Surrogate-model predictions

With ML-estimated r²SCAN+rVV10, we obtain for Fm-3m Yb(100) on I4/mmm Rb2HgO2(001) (remark: this method failed a lab check: work of separation) a work of separation of 0.43 J/m². Calculations on a film of YGe(001) on Pb(111) with ML-estimated r²SCAN+rVV10 yield a work of separation of 1.19 J/m². With ML-estimated r²SCAN+rVV10, we obtain for O-terminated delafossite-structured PdCoO2(0001) with a Cr(110) overlayer (remark: this method has passed no lab check, and failed one on pairs that react) a work of separation of 4.75 J/m². With ML-estimated r²SCAN+rVV10, we obtain for wurtzite-structured ZnO(10−10) with a Be(0001) overlayer (remark: this method failed a lab check: a work of adhesion's change between two substrates) a work of separation of 1.75 J/m². Calculations on a film of Mo2C(010) on Nb4AlC3(0001) with ML-estimated r²SCAN+rVV10 yield a work of separation of 4.82 J/m². Calculations on a film of CuMnAs(100) on GaP(100) with ML-estimated r²SCAN+rVV10 (remark: this method failed a lab check: work of separation) yield a work of separation of 1.79 J/m². With ML-estimated r²SCAN+rVV10, we obtain for a film of ScRh3(100) on PtF4(010) (remark: this method failed a lab check: work of separation) a work of separation of 4.97 J/m². With ML-estimated r²SCAN+rVV10, we obtain for I4/mmm Hf3Te2(001) on Pm-3m SrHg(100) a work of separation of 1.06 J/m². With ML-estimated r²SCAN+rVV10, we obtain for a film of BaAg2(011) on Re(10-10) a work of separation of 2.36 J/m². Calculations on a film of PrH2(110) on PtSn(10-11) with ML-estimated r²SCAN+rVV10 yield a work of separation of 2.28 J/m². With ML-estimated r²SCAN+rVV10, we obtain for a film of ScPd3(110) on Ti2AlC(0001) a work of separation of 4.39 J/m². With ML-estimated r²SCAN+rVV10, we obtain for R-3m Y2C(0001) on Fm-3m LaMg3(110) a work of separation of 1.73 J/m². Calculations on a film of Bi2Ru2O7(100) on NbP(001) with ML-estimated r²SCAN+rVV10 yield a work of separation of 4.01 J/m². Calculations on P4/mmm CoPt(101) on P63/mmc Ti2AlN(0001) with ML-estimated r²SCAN+rVV10 yield a work of separation of 5.47 J/m². With ML-estimated r²SCAN+rVV10, we obtain for trigonal boria-structured B2O3(01−11) with a Hf(0001) overlayer (remark: this method failed a lab check: a work of adhesion's change between two substrates) a work of separation of 1.21 J/m². Calculations on a film of BaZnO2(0001) on hexagonal MoTe2(0001) with ML-estimated r²SCAN+rVV10 yield a work of separation of 0.29 J/m².